Estimates, from a fitted model

<!-- GaCrSb6 ML-estimated phononic thermal conductivity: 1.83 W/mK -->